At the ML-HSE06 level, Ag2BaBi2Ce (P-3m1, #164) shows an estimated SOC-corrected band gap of 0.10 eV.
According to ML-HSE06, CsPt2Se3 (R-3m, #166) has an estimated SOC-corrected band gap of 1.63 eV.
According to ML-r²SCAN, Sc2ZnSn3 (Cmmm) has an estimated SOC-corrected band gap of 0.00 eV.
At the ML-r²SCAN+rVV10 level, Cs2NpO2Br4 (P21/c) shows an estimated SOC-corrected band gap of 1.28 eV.
According to ML-HSE06, CGeSc4Sn (Cmcm, #63) has an estimated SOC-corrected band gap of 0.00 eV.
According to ML-r²SCAN+rVV10, CuFSe2 (R3m, #160) has an estimated SOC-corrected band gap of 0.07 eV.
According to ML-r²SCAN, AuIn3Sr4 (P4/mmm, #123) has an estimated SOC-corrected band gap of 0.00 eV.
According to ML-r²SCAN+rVV10, Cu2La4Pd3Rh3Te4 (R3m, #160) has an estimated SOC-corrected band gap of 0.00 eV.
According to ML-HSE06, CeI2Se2 (C2/m, #12) has an estimated SOC-corrected band gap of 1.33 eV.
According to ML-HSE06, NaP3Si2 (C2/c, #15) has an estimated SOC-corrected band gap of 1.67 eV.
At the ML-HSE06 level, BaMg2S3 (Aea2, #41) shows an estimated SOC-corrected band gap of 3.47 eV.
According to ML-HSEsol, Ag2BeGa2STe4 (I-42d, #122) has an estimated SOC-corrected band gap of 1.53 eV.
According to ML-r²SCAN, Cu5InZn2 (R-3m, #166) has an estimated SOC-corrected band gap of 0.00 eV.
At the ML-r²SCAN level, C10H12N2O2 (P-1, #2) shows an estimated SOC-corrected band gap of 2.81 eV.
At the ML-HSE06 level, BrHP2Sr4 (R-3m, #166) shows an estimated SOC-corrected band gap of 2.33 eV.
At the ML-r²SCAN+rVV10 level, Ag5Hf2N7 (C2) shows an estimated SOC-corrected band gap of 0.01 eV.